Machine-learning estimates, not calculations

Calculations on P4/mcc NbTe4(100) on P63/mmc MnSb(10-10) with ML-estimated r2SCAN+rVV10 yield a work of separation (WoS) of 0.67 J/m².
With ML-estimated r2SCAN+rVV10, we obtain for I-42m Cu2CdSnTe4(103) on P63/mmc MoS2(0001) a work of separation (WoS) of 0.21 J/m².
With ML-estimated r2SCAN+rVV10, we obtain for the CoAl (110)–Nb2C (0001) (anti-CdI2 type) interface (remark: this method has passed no lab check, and failed one on pairs that react) an interfacial cleavage energy of 4.81 J/m².
With ML-estimated r2SCAN+rVV10, we obtain for a film of Sn (110) on TaRu (101) a work of separation (WoS) of 2.72 J/m².
With ML-estimated r2SCAN+rVV10, we obtain for a film of NdMg2 (110) on Ca2GeO4 (100) (remark: this method failed a lab check: work of separation) a work of separation (WoS) of 1.24 J/m².
Calculations on a film of Cu6Sn5 (001) on Re (0001) with ML-estimated r2SCAN+rVV10 yield a work of separation (WoS) of 3.18 J/m².
Calculations on the Re (0001)–HfO2 (111) (baddeleyite structure) interface with ML-estimated r2SCAN+rVV10 (remark: this method failed a lab check: a work of adhesion's change between two substrates) yield an interfacial cleavage energy of 1.51 J/m².
With ML-estimated r2SCAN+rVV10, we obtain for a film of TiSb2 (101) on Cr5B3 (001) a work of separation (WoS) of 3.75 J/m².
With ML-estimated r2SCAN+rVV10, we obtain for a film of LaBr3 (10-10) on NaMgAs (101) a work of separation (WoS) of 0.43 J/m².
With ML-estimated r2SCAN+rVV10, we obtain for P42/mnm TiO2(110) on I-42m Ag2ZnSnS4(103) a work of separation (WoS) of 0.4 J/m².
With ML-estimated r2SCAN+rVV10, we obtain for a film of cubic LaAlO3 (100) on LiBr (100) a work of separation (WoS) of 0.9 J/m².
With ML-estimated r2SCAN+rVV10, we obtain for a film of LaRu2 (111) on V (110) a work of separation (WoS) of 3.41 J/m².
Calculations on a film of BaCeO3 (010) on SnO2 (100) with ML-estimated r2SCAN+rVV10 yield a work of separation (WoS) of 1.17 J/m².
With ML-estimated r2SCAN+rVV10, we obtain for a film of NiS (11-20) on MoSe2 (0001) (remark: this method failed a lab check: work of separation) a work of separation (WoS) of 0.39 J/m².
Calculations on a film of Pd (110) on Zr5Te4 (100) with ML-estimated r2SCAN+rVV10 yield a work of separation (WoS) of 3.19 J/m².
Calculations on a film of PdSe2 (001) on Mg2NF (001) with ML-estimated r2SCAN+rVV10 yield a work of separation (WoS) of 0.66 J/m².